Machine-learning estimates, not calculations

diamond cubic Si, Sn on the Si sublattice next to a single Cl atom replacing Si by ML-HSE06 => binding energy for all-neutral constituents 0.49 eV